Neural-network predictions.

| crystal | symmetry | system | theory | remark | (+/0) charge transition level above the VBM [eV] |
|---|---|---|---|---|---|
| Na8Pd4TeS7 | P1 | Te_S center | ML-HSE | further charges may be stable | 0.14 |
| silver tungsten sulfide (Ag2WS4) | I-42m | Sr_Ag center | ML-r2SCAN+rVV10 with HSE06 band edges | further charges may be stable | 1.56 |
| dibarium silicide (Ba2Si) | Pnma | C_Si center | ML-r2SCAN with HSE06 band edges | further charges may be stable | 0.26 |
| V2O3(SO4)2 | R-3c | interstitial O | ML-r2SCAN with HSE06 band edges | further charges may be stable | 1.70 |
| mercury sulfide (HgS) | F-43m | La_Hg center | ML-HSE | further charges may be stable | 0.35 |
| CsAg5Te3 | P42/mnm | Ca on Ag's site | ML-HSE | further charges may be stable | 0.49 |
| AgP10 | P-1 | V_P center | ML-DD-RSH-CAM | further charges may be stable | 0.18 |
| RbBS3 | P2_1/c | N_S center | ML-HSE | further charges may be stable | 0.55 |
| Sr3Ti2O7 | I4/mmm | Al_Ti center | ML-r2SCAN with HSE06 band edges | further charges may be stable | 0.45 |
| AlNb3O9 | C2/c | N_O center | ML-HSE | further charges may be stable | 1.32 |
| Cs5Rb10Ta3V2S20 | Fddd | W_Ta center | ML-r2SCAN+rVV10 with HSE06 band edges | further charges may be stable | 1.55 |
| HgZn2Se3 | Cc | Gd on Zn's site | ML-r2SCAN+rVV10 with HSE06 band edges | further charges may be stable; 4f levels left out | 1.41 |
| K3NaZn2Sn2 | Pm | V_Sn center | ML-r2SCAN with HSE06 band edges | further charges may be stable | 0.45 |
| ZnY4Ge5O17 | P2_1/m | Y_Zn center | ML-HSE | further charges may be stable | 4.81 |
| Li24AlBi3Se6S2 | P3m1 | Al_i center | ML-r2SCAN+rVV10 with HSE06 band edges | further charges may be stable | 1.19 |
| Pb2NbO2(SeO3)2Cl | P2_1 | Cl_O center | ML-DD-RSH-CAM | further charges may be stable | 3.38 |
| CsInSb3As | Pnma | V_As center | ML-HSE | further charges may be stable | 0.36 |
| MgZnBeO3 | Pm | F_O center | ML-r2SCAN+rVV10 with HSE06 band edges | further charges may be stable | 4.45 |
| Be2OS | I-42d | Br_O center | ML-r2SCAN with HSE06 band edges | further charges may be stable | 4.65 |
| MgSnAs2 | I-42d | Sn_As center | ML-HSE | further charges may be stable | 0.25 |
| Mg3ZnSe4 | P-43m | Co on Mg's site | ML-HSE | further charges may be stable | 0.13 |
| Ag2BeSiSe4 | I-4 | P_Si center | ML-HSE | further charges may be stable | 1.59 |
| MgGaF5 | C222_1 | Au_Ga center | ML-r2SCAN with HSE06 band edges | further charges may be stable | 2.53 |
| La4Si2O7Se3 | I4_1/amd | F_Se center | ML-r2SCAN with HSE06 band edges | further charges may be stable | 3.26 |